crystal, space group, system, theory, result
CsSrAsO3, P213, (100) surface, ML-r²SCAN, adsorption energy of H by r2SCAN 0.65 eV
Ni4WGe6, "I-42m, no. 121", (112) slab, ML-RPBE, adsorption energy of CO by RPBE -1.52 eV
GeIrSe, "P21, no. 4", (100) slab, an ML model of the study of adsorption in HSE06+D4 (starting from r2SCAN+rVV10's structures), adsorption energy of S by HSE06+D4 -0.62 eV
Nb9Ti6Ta6Si8As6, "R-3m, no. 166", (01-15) slab, ML-RPBE, adsorption energy of COOH by RPBE -1.90 eV
Zn2IrMg4, "R-3m, no. 166", (11-20) slab, ML-r²SCAN, adsorption energy of F by r2SCAN -2.30 eV
TeCu3, "Pm-3m, no. 221", (110) slab, ML-r²SCAN, adsorption energy of NH3 by r2SCAN -0.64 eV
GaZnIrMn, "F-43m, no. 216", (110) slab, an ML model of the study of adsorption in HSE06 (starting from r2SCAN's structures), adsorption energy of S by HSE06 -1.64 eV
Ni4Sn2As3, "I-4m2, no. 119", (114) slab, ML-RPBE, adsorption energy of O by RPBE 0.84 eV
Ga2IrSr, "R-3m, no. 166", (0001) slab, ML-r²SCAN, adsorption energy of H2O by r2SCAN -0.94 eV
V2CrRu3, Cmmm, (021) surface, an ML model of the study of adsorption in HSE06 (starting from r2SCAN's structures), adsorption energy of O by HSE06 -1.90 eV
MgGe2O5, "Cmcm, no. 63", (010) slab, an ML model of the study of adsorption in HSE06 (starting from r2SCAN's structures), adsorption energy of F by HSE06 1.47 eV
Sn2In3Sr2, "P-1, no. 2", (011) slab, ML-r²SCAN, adsorption energy of N by r2SCAN 0.38 eV
Ba12Ti9Nb3Pd7Rh2, P21/m, (11-2) surface, ML-RPBE, adsorption energy of C by RPBE 2.10 eV
ZnAuTi3, "P213, no. 198", (110) slab, ML-RPBE, adsorption energy of CO by RPBE -2.59 eV
Ir3ScC2, "P6/mmm, no. 191", (0001) slab, ML-r²SCAN, adsorption energy of F by r2SCAN -1.48 eV
Rh2InSn2, P-3m1, (0001) surface, an ML model of the study of adsorption in HSE06+D4 (starting from r2SCAN's structures), adsorption energy of CO by HSE06+D4 -1.24 eV
SnCaO3, "C2/c, no. 15", (100) slab, an ML model of the study of adsorption in HSE06+D4 (starting from r2SCAN's structures), adsorption energy of F by HSE06+D4 1.29 eV
bcc Zn, -, (110) slab, ML-r²SCAN, adsorption energy of F by r2SCAN -0.56 eV
LaFe2Ir2, I4/mmm, (001) surface, an ML model of the study of adsorption in HSE06 (starting from r2SCAN's structures), adsorption energy of H by HSE06 -0.62 eV
Zr3S, "Cmcm, no. 63", (010) slab, ML-RPBE, adsorption energy of O by RPBE -3.20 eV
Cs4Sn2As5P4Pb3, "C2, no. 5", (100) slab, ML-RPBE, adsorption energy of H by RPBE -0.03 eV
Pt4LaB4, "P42/n, no. 86", (100) slab, an ML model of the study of adsorption in HSE06+D4 (starting from r2SCAN's structures), adsorption energy of S by HSE06+D4 -1.80 eV
Al8GeSi7, "P-1, no. 2", (1-11) slab, an ML model of the study of adsorption in HSE06 (starting from r2SCAN's structures), adsorption energy of S by HSE06 -1.53 eV
Ir6TiSc5, "Immm, no. 71", (001) slab, ML-RPBE, adsorption energy of O by RPBE -1.43 eV